In5AlBi2 (space group Pbam, orthorhombic)
functional: ML-r2SCAN+rVV10
imaginary part of the interband dielectric function at 3 eV: 9.5

SmGaGeO (space group P4/nmm)
functional: ML-DFT-r2SCAN
imaginary part of the interband dielectric function at 1 eV: 2.19

Si14H16O5 (space group P-1, triclinic)
functional: ML-r2SCAN+rVV10
density of states effective mass for electrons: 3.3 m_0

SrRhZn2Bi (space group Imma, orthorhombic)
functional: ML-DFT-r2SCAN
V/N: 23.2 Å3/atom